| formula | space group | case | method | remark | result |
|---|---|---|---|---|---|
| amorphous Zr81B19 at 2.356 g/cm³ | - | - | ML-r²SCAN+rVV10 | a learned potential made the glass | formation energy per atom 0.01 eV/atom |
| film of GaP(110) on LaBi(100) | - | - | ML-r²SCAN+rVV10 | this method failed a lab check | ideal work of separation (W_sep) 0.66 J/m² |
| SnAl2Te | I-42d, #122 | - | ML-r²SCAN+rVV10 | - | E_f -0.14 eV/atom |
| FeTi2Si2 (20-1) | C2/m, #12 | - | ML-RPBE | - | OH adsorption energy (RPBE) -1.09 eV |
| Zn2BiBAs2O10 | P21/m, #11 | neutral vacant oxygen site (Va_O), O-rich regime | ML-r²SCAN+U | - | defect formation energy 2.24 eV |
| CsCa3ZnGaSe6 | P1 | - | ML-r²SCAN+rVV10 | - | mean linear CTE at 300 K 15.8 ×10⁻⁶ K⁻¹ |
| HfInSbS5 | Pnma, #62 | - | ML-r2SCAN meta-GGA | - | estimated energy gap 1.42 eV |
| Ta2HfAs2O | P-6m2, #187 | - | ML-r2SCAN meta-GGA | - | K0 193 GPa |